# Approximate values from a learned model for possibly hypothetical materials

Calculations on BaH₃NO₆Sr (P-62m) with ML-hybrid DFT (HSE06) yield an optical dielectric constant of 2.55.

With ML-DFT (r2SCAN), we obtain for N₁₂P₄Sm₃Sr₂Y (P-1) (remark: 4f levels left out) a predicted bandgap of 2.87 eV.

Calculations on a K(100)/YCuS₂(001) Schottky contact with ML-r²SCAN+rVV10 with HSE06 band edges (remark: this method failed a lab check) yield a φBn of 0.26 eV.

With ML-DFT (r2SCAN), we obtain for BaCoGe₂In (I4mm) a bulk modulus B of 57 GPa.

Calculations on a V_Pd[0] center in Ge₂Pd (Pnnm) (Pd-rich conditions) with ML-DFT (r2SCAN) yield a formation energy E_f of 2.04 eV.

Calculations on LiCl(100) on top of LaVO₄(001) with ML-r²SCAN+rVV10 with HSE06 band edges yield a valence band offset of the film with respect to the substrate of 0.66 eV.

With ML-DFT (r2SCAN), we obtain for a (102)-oriented Ag₂Se surface (P4₃2₁2) an E_vac − E_VBM of 5.38 eV.

With an ML model of the study of a defect (r²SCAN, against HSE06's band edges), we obtain for an As_Bi center in α-BiNbO₄ (remark: further charges may be stable) a formation energy of the defect with the Fermi level at mid-gap, under growth conditions that favour it of 0.98 eV.

Calculations on the AlN(10-10)–HfRh interface with ML-DFT (r2SCAN) yield an interfacial energy per unit area (γ_int) of 1.49 J/m².

With ML-DFT (r2SCAN), we obtain for Ba8Ag7PtAu24 (Cm) an ωp of 3.08 eV.

With ML-DFT (r2SCAN), we obtain for a V_Mg[0] center in Al₂Au₄Mg (P6₃/mmc) (Mg-rich conditions) a formation energy E_f of 1.63 eV.

With ML-hybrid DFT (HSE06), we obtain for ErKS₂ (R-3m) an optical dielectric constant of 4.36.

With ML-HSE06 with spin–orbit coupling, we obtain for the junction between InAs and Zn₀.₁₂₅Cd₀.₅₆₂₅Mg₀.₃₁₂₅Se on AlP₀.₅Sb₀.₅(110) (remark: this method failed a lab check) a conduction band offset of the second layer with respect to the first layer of 0.42 eV.

Calculations on Ba₃O₁₆SrW₄ (R3) with ML-evGW0 yield a predicted bandgap of 7.17 eV.

Calculations on the Ni(001)–TiSi₂(010) (C49 structure) interface with ML-r²SCAN+rVV10 (remark: this method failed a lab check) yield a work of interfacial separation per unit area of 4.44 J/m².

With ML-DFT (r2SCAN), we obtain for Sc in Ir at 850 K a ΔG_seg at grain boundaries of -0.57 eV.